Estimates, from a fitted model

# ML-estimated melting temperature [kelvins]; ML-estimated volume per atom [Å³]; ML-estimated total thermal conductivity [W/(m K)]; ML-estimated bulk modulus B [gigapascals]
Sr-Sc compound SrSc3: 1317, 30.5, 7.3, 35.0
potassium calcium aluminum nitride KCaAl3N4: 1839, 12.90, 4.7, 123
aluminum cadmium oxide Al2Cd3O6: 1652, 12.14, 5.6, 149
K6 Nd3 P3 Sb2: 1249, 32.9, 1.2, 28.4
niobium platinum oxide Nb2PtO6: 1720, 11.72, 5.5, 195
Mg-Pt compound MgPt: 1973, 15.41, 170, 134
Mg-Rh compound Mg2Rh: 1199, 17.07, 58, 73
H3 O17 Re3 S1 Ti1: 761, 13.23, 1.7, 31.6
europium bromide EuBr3: 879, 30.1, 1.1, 23.8
potassium silicide KSi4: 1157, 21.7, 18, 64
K2GdBr5: 871, 33.4, 0.78, 17.2
nickel hydride NiH2 (No. 62): 847, 5.90, 36, 135
Br5 Cs2 La1: 987, 38.8, 0.52, 14.5
silver tin telluride Ag8SnTe6: 1014, 26.1, 0.27, 41.6
Sc2TaC4: 2474, 11.68, 17, 190
calcium palladium selenide CaPdSe2 (No. 63): 1294, 22.7, 2.0, 49.8
barium cobalt chloride Ba7Co3Cl20: 1016, 26.4, 1.0, 30.7
In-Sn compound In2Sn: 372, 27.0, 38, 41.6
ZnSiB2As2P2: 1621, 16.13, 27, 117
Ge1 S6 Zn4 (No. 9): 1443, 20.3, 2.8, 56
samarium telluride Sm2Te: 1938, 29.9, 6.0, 54
Br1 N1 O1: 263, 21.5, 2.3, 8.7
ytterbium bismuth oxide YbBiO3 (No. 167): 1902, 14.47, 2.4, 105
AgReS4: 1027, 19.81, 2.1, 40.7
Ba1 Ru2 Si2: 1841, 20.4, 17, 71
Gd-Mo compound GdMo2: 1891, 19.78, 20, 131
CeAl5: 1488, 20.2, 23, 80
In-Co compound InCo3: 1327, 13.16, 19, 144
neodymium bismuth bromide NdBiBr6 (No. 2): 755, 33.7, 0.39, 17.3
F5 Sb1: 374, 15.06, 2.6, 14.2
Pt-Ag compound PtAg2: 1474, 16.16, 210, 158
scandium bromide ScBr3: 1009, 30.5, 1.7, 15.5